ML-r2SCAN meta-GGA gives WO(V2O7) [Pnma] a mh* of 3.5 m_0. ML-r2SCAN meta-GGA gives Na5Li10P3S15 [Pbcm] a mh* of 2.33 m_0. ML-r²SCAN+rVV10 gives KAlGeSe4 [I-4] a mh* of 1.48 m_0. ML-r²SCAN+rVV10 predicts that C13H8F2O [C2/c] has a mh* of 8.1 m_0. ML-HSE06 with spin-orbit coupling where it matters, averaged at 300 K, over all directions predicts that Be2Al2GeTe3 [P21] (carriers: holes) has an avg. mh* at the HSE06 level of 0.39 m_0. ML-r²SCAN+rVV10 gives AlTeBr [P21/c] a mh* of 1.60 m_0. ML-r²SCAN+rVV10 predicts that SrMgGeSe4 [Ama2] has a mh* of 1.04 m_0. ML-r2SCAN meta-GGA predicts that GaAs2 [I4122] has a mh* of 0.44 m_0. ML-r2SCAN meta-GGA predicts that K3SrNp2O8 [P1] has a mh* of 39 m_0. ML-r2SCAN meta-GGA gives Rb2MnH5 [P4/mmm] a mh* of 1.10 m_0. an ML model of a calculation of effective masses (r²SCAN on HSE06's structure, without spin-orbit coupling) predicts that Ca3Fe2O6 [I4/mmm] has an average hole effective mass of 1.03 m_0. ML-r²SCAN+rVV10 predicts that C13H16AgBrN2 [P-1] has a mh* of 7.6 m_0. ML-r²SCAN+rVV10 predicts that BiSbS3 [C2/m] has a mh* of 0.89 m_0. ML-r2SCAN meta-GGA predicts that Y2Mo4O11 [R3] has a mh* of 6.1 m_0. ML-r²SCAN+U predicts that ZnNiF5 [P21/c] has a mh* of 4.2 m_0. ML-r²SCAN+rVV10 gives F23H45N3O3 [P-62m] a mh* of 29.1 m_0.